Surrogate-model predictions

compound  symmetry  system  theory  remark  result
ZrSiO4  I41/amd  B substituting for Zr next to Ti occupying one Si site  ML-HSE06  shallow levels aren't counted  transition level above valence band (+1/0) 0.66 eV
cubic CaF2  -  1NN complex of Ga occupying one Ca site with a single Nb atom replacing Ca  estimated HSE06  shallow levels aren't counted  ε(-1/-2) − E_V 8.68 eV
HfZrO4  Pc  oxygen atom at an interstitial site beside a zirconium vacancy, an ordered alloy  ML-HSE06  shallow levels aren't counted  0/-2 ionization level above the VBM 1.8 eV
wurtzite ZnO  P63mc  complex of a C_O substitution and a Co interstitial  surrogate HSE06  shallow levels aren't counted  +1/0 thermodynamic level (from VBM) 2.06 eV
β-Ga2O3  -  1NN complex of one Si atom in place of a host Ga atom with Ta at a site normally held by Ga  ML-estimated HSE06  shallow levels aren't counted  E(+2/+1) − E_VBM 3.55 eV
w-AlN  -  Be_i-Be_i pair  ML-estimated HSE06  shallow levels aren't counted  transition level above valence band (+4/+2) 2.44 eV
4H-SiC  -  Mg occupying one Si site and one Lu atom in place of a host C atom side by side  estimated HSE06  shallow levels aren't counted  ε(+1/0) referenced to the valence band edge 1.17 eV
wurtzite BeO  -  nearest-neighbour configuration of the F_O substitutional defect and Si on the Be sublattice  ML-estimated HSE06  shallow levels aren't counted  transition level above valence band (+3/+1) 4.74 eV
quartz (SiO2)  P3221  vacancy of O next to interstitial F  surrogate HSE06  shallow levels aren't counted  +1/-1 level relative to the VBM 4.61 eV
rock-salt MgO  -  one Ti atom in place of a host Mg atom next to Be substituting for Mg  ML-HSE06  shallow levels aren't counted  transition level above valence band (+2/+1) 3.22 eV
cubic ZnS  -  Ta substituting for Zn next to a single Te atom replacing S  ML-HSE06  shallow levels aren't counted  +1/0 charge-state transition energy above the VBM 2.78 eV
diamond cubic silicon  Fd-3m  substitutional In dopant next to vanadium in an interstitial position  ML-estimated HSE06  shallow levels aren't counted  (+1/0) donor level above the valence band 0.85 eV
wurtzite GaN  P63mc  Ag at a site normally held by Ga immediately neighbouring Fe on the Ga sublattice  estimated HSE06  shallow levels aren't counted  location of ε(-1/-2) above the valence band edge 1.8 eV
β-Si3N4  P63/m  extra, interstitial O atom beside Sr at a Si site  ML-estimated HSE06  shallow levels aren't counted  transition level for -2/-4 relative to the VBM 3.61 eV
α-Al2O3  -  B on Al's site next to Cl on O's site  ML-predicted HSE06  shallow levels aren't counted  thermodynamic +3/+2 level above the valence band 0.07 eV
anatase TiO2  -  Sc_Ti-Li_i pair  surrogate HSE06  shallow levels aren't counted  (+2/+1) level measured from the valence band maximum 0.7 eV
zinc-blende GaSb  F-43m  I at a site normally held by Sb adjacent to F on the Sb sublattice  surrogate HSE06  shallow levels aren't counted  +2/0 charge-state transition energy above the VBM 0.32 eV
diamond-cubic Ge  -  nearest-neighbor pair of a B_Ge substitution and Ag in place of one Ge atom  ML-estimated HSE06  shallow levels aren't counted  thermodynamic -1/-2 level above the valence band 0.44 eV
cubic Y2O3  Ia-3  nearest-neighbor pair of a Na atom at an interstitial site and a missing Y atom  estimated HSE06  shallow levels aren't counted  thermodynamic charge transition level (+2/+1) from the valence band 0.55 eV
h-BN  -  As on N's site next to interstitial O  surrogate HSE06  shallow levels aren't counted  transition level above valence band (0/-1) 3.6 eV
monoclinic ZrO2  P21/c  nearest-neighbor pair of a N interstitial and a C interstitial  ML-HSE06  shallow levels aren't counted  thermodynamic +5/+3 level above the valence band 1.31 eV
diamond (C)  -  W on the C site next to a K atom at an interstitial site  estimated HSE06  shallow levels aren't counted  energy of the +3/+2 transition above the valence band top 1.35 eV
monoclinic HfO2  -  Hf on O's site next to interstitial H  surrogate HSE06  shallow levels aren't counted  (+5/+3) level measured from the valence band maximum 2.64 eV
alpha-quartz GeO2  P3121  B-on-Ge substitution directly beside substitutional Y on the Ge site  surrogate HSE06  shallow levels aren't counted  +1/0 level relative to the VBM 1.3 eV
bixbyite In2O3  -  interstitial Cu next to interstitial H  ML-predicted HSE06  shallow levels aren't counted  transition level for +3/+2 relative to the VBM 1.03 eV
InGaZnO4  P2/m  Mg-on-Ga substitution and a single Fe atom replacing In side by side, an ordered alloy  ML-predicted HSE06  shallow levels aren't counted  position of the +1/0 level above the VBM 0.32 eV
zinc-blende GaP  F-43m  nearest-neighbour configuration of interstitial Co and a single La atom replacing Ga  ML-HSE06  shallow levels aren't counted  ε(0/-1) above the valence band maximum 2.16 eV
fluorite CeO2  -  nearest-neighbour pair of an interstitial Cl atom and an interstitial C atom  ML-estimated HSE06  shallow levels aren't counted  transition level above valence band (+3/+1) 2.43 eV